According to ML-r2SCAN, Ti3Mg (space group Cmcm, no. 63) has an optical dielectric constant (imaginary part, 633 nm) of 26.6.